Machine-learning estimates, not calculations

A pair made of a Mn interstitial defect and F incorporated on the O sublattice in monoclinic HfO2 (P2_1/c) was studied in ML-predicted HSE06, where its binding energy (positive if they attract) (between neutral defects) equals 1.62 eV.
Within ML-HSE06, a pair made of a Mn interstitial defect and Cd incorporated on the Zr sublattice in m-O2Zr is found to have a binding energy (positive if they attract) (between neutral defects) of 5.39 eV.
Within ML-predicted HSE06, a pair made of vanadium incorporated on the Si sublattice and vanadium incorporated on the Si sublattice in 4H-CSi (P6_3mc) is found to have a binding energy (positive if they attract) (vanadium_Si(+1) + vanadium_Si(+1) → vanadium_Si–vanadium_Si(+2)) of -0.3 eV.
A pair made of a Ni interstitial defect and Ga incorporated on the Al sublattice in α-Al2O3 (R-3c) was studied in ML-predicted HSE06, where its binding energy (positive if they attract) (Ga_Al(-2) + Ni_i(0) → Ga_Al–Ni_i(-2)) equals 1.02 eV.
A pair made of Na incorporated on the Ga sublattice and F incorporated on the N sublattice in α-GaN was studied in estimated HSE06, where its binding energy (positive if they attract) (F_N(+2) + Na_Ga(-2) → F_N–Na_Ga(0)) equals 2.99 eV.
Within ML-predicted HSE06, a pair made of Na incorporated on the Hf sublattice and Ga incorporated on the Hf sublattice in HfO4Zr (Pc) (alloy with ordered site occupancy) is found to have a binding energy (positive if they attract) (Ga_Hf(-1) + Na_Hf(-1) → Ga_Hf–Na_Hf(-2)) of 0.69 eV.
Within estimated HSE06, interstitial Cr next to interstitial Si in diamond cubic Si (Fd-3m) is found to have a binding energy (positive if they attract) (Fermi level at the valence band's top) of 0.32 eV.
C on Al's site next to Te on N's site in wurtzite AlN (P63mc) was studied in ML-estimated HSE06 (remark: shallow levels aren't counted), where its transition level below conduction band (+2/+1) equals 2.42 eV.